Output of a DFT surrogate for possibly hypothetical materials:

When Au2Ga (P-3m1) is calculated with ML-r2SCAN, the formation energy is -0.07 eV/atom.
We ran ML-r2SCAN+rVV10 on a GeSe(100)/BaZnOS(110) stack (remark: this method failed a lab check) and found that its work of separation is 0.79 J/m².
We ran ML-r2SCAN+rVV10 on C8F10Sr4O13 (C2) and found that its bulk modulus is 41.4 GPa.
We ran ML-r2SCAN+rVV10 with HSE06 band edges on the BaAu2P4(001)/InSe(0001) [P-6m2] heterojunction and found that its valence offset (film less substrate) is 0.65 eV.